These calculated values have been blurred a little, so none is exact

Formula  Space group  System  Functional  Remark  Result
monoclinic ZrO₂  -  nearest-neighbor Ge(Zr)–Ga(Zr) pair  approximate hybrid DFT (HSE06)  -  Eb (isolated defects minus complex) for Ga(Zr)[-1] + Ge(Zr)[-2] ⇌ (Ga(Zr)-Ge(Zr))[-3] 0.38 eV
Mo  -  V(Mo)-mediated In(Mo) diffusion  approximate DFT (r2SCAN)  -  3D migration barrier 2.02 eV
Si  -  nearest-neighbor Oᵢ–S(Si) pair  approximate hybrid DFT (HSE06)  -  (+2/+1) double donor level above the valence band 0.57 eV
monoclinic HfO₂  -  P diffusing interstitially, q=-1  approximate DFT (r2SCAN)  -  migration barrier within the (1 0 0) plane 1.52 eV
β-Ga₂O₃  -  nearest-neighbor Si(Ga)–In(Ga) pair  approximate hybrid DFT (HSE06)  -  Eb (isolated defects minus complex) for EF = Ev + Eg/2 0.09 eV
cubic Y2O3  Ia-3  F on O's site next to a vacancy of Y  approximate hybrid DFT (HSE06)  the host may rearrange around F_O–v_Y(+1)  Eb (isolated defects minus complex) for F(O)[+1] + V(Y)[0] ⇌ (F(O)-V(Y))[+1] 0.87 eV
beta-Si₃N₄  P6₃/m  nearest-neighbor C(Si)–B(Si) pair  approximate hybrid DFT (HSE06)  -  (-2/-3) triple acceptor level above the valence band 4.76 eV
c-BN  -  nearest-neighbor V(B)–S(N) pair  approximate hybrid DFT (HSE06)  v_B(-3) may not be converged  Eb (isolated defects minus complex) for S(N)[+1] + V(B)[-3] ⇌ (S(N)-V(B))[-2] 4.15 eV
rutile SnO2  P42/mnm  F on O's site next to Ga on Sn's site  approximate hybrid DFT (HSE06)  -  Eb (isolated defects minus complex) for F(O)[+1] + Ga(Sn)[0] ⇌ (F(O)-Ga(Sn))[+1] 0.01 eV
In1 P1  -  nearest-neighbor Hᵢ–Sn(In) pair  approximate hybrid DFT (HSE06)  -  Eb (isolated defects minus complex) for n-type limit, EF = Ec 0.78 eV
wurtzite BeO  -  K diffusing interstitially, q=+1  approximate hybrid DFT (HSE06)  -  migration barrier within the (0 0 1) plane 1.06 eV
Ir  -  V(Ir)-mediated Si(Ir) diffusion  approximate DFT (r2SCAN)  -  3D migration barrier 1.88 eV
O1 Zn1  -  nearest-neighbor Li(Zn)–Cu(Zn) pair  approximate hybrid DFT (HSE06)  -  acceptor ionization energy (0/-1) 1.09 eV
HfZrO4  Pc  Al on Zr's site next to F on O's site, an ordered alloy  approximate hybrid DFT (HSE06)  -  Eb (isolated defects minus complex) for Al(Zr)[0] + F(O)[+1] ⇌ (Al(Zr)-F(O))[+1] 0.27 eV
zinc blende SiGe  -  nearest-neighbor V(Si)–P(Si) pair, modeled as an ordered alloy  approximate hybrid DFT (HSE06)  P_Si–v_Si can rearrange into a lower defect; P_Si(+1) can rearrange into a lower defect  Eb (isolated defects minus complex) for neutral defects 0.75 eV
θ-Al₂O₃  -  K diffusing interstitially, q=+1  approximate hybrid DFT (HSE06)  -  Em along [0 1 0] 0.73 eV